# A fitted model's guesses for possibly hypothetical materials (not calculations)

With ML-r2SCAN, we obtain for AsRhZn (Pnma, No. 62) a bare plasma frequency ω_pl of 3.97 eV.